{"compound": "AlRuCe2", "space_group": "Amm2", "method": "ML-r²SCAN", "imaginary part of the interband dielectric function at 1.25 eV": 37.4}
{"compound": "Au3SiSn2", "space_group": "I4/mmm", "method": "ML-r²SCAN", "imaginary part of the interband dielectric function at 1.25 eV": 34.9}
{"compound": "Hf8Y8TeAs7P8", "space_group": "P4/mmm", "method": "ML-r²SCAN", "imaginary part of the interband dielectric function at 1.25 eV": 7.9}
{"compound": "TiAgO2", "space_group": "C2/m", "method": "ML-r2SCAN+U", "imaginary part of the interband dielectric function at 1.25 eV": 4.53}